Estimates, from a fitted model

For each compound: ML-estimated volume per atom [Å³]; ML-estimated thermal conductivity κ [W/(cm K)]; ML-estimated polycrystalline bulk modulus [GPa]
SrHf2S: 23.1, 0.143, 87
Cs2As3: 39.1, 0.0075, 13.8
K2WS4 (#62): 28.1, 0.0127, 16.3
Nd3B7IO13 (#219): 12.13, 0.0316, 108
KS0.8O0.2: 28.8, 0.0101, 19.5
Zr3Ge3Pd4: 16.74, 0.085, 154
K3AsSe3O: 29.3, 0.0068, 17.2
CeMgNi: 21.7, 0.080, 53
RbMnH4O2F4: 11.78, 0.0111, 24.4
Cmce Ca2Fe2H2OF10: 11.97, 0.0239, 54
RbBi (#142): 43.6, 0.0075, 14.7
Sc2Ni3F12: 12.61, 0.0403, 70
OsAgH8C2N2O4: 10.11, 0.0107, 21.7
LaTiGe2 (#63): 21.0, 0.0437, 92
Ba2InBiTe0.02S4.98: 27.3, 0.0068, 46.4
Rb2TeMo3O12: 15.69, 0.0118, 41.0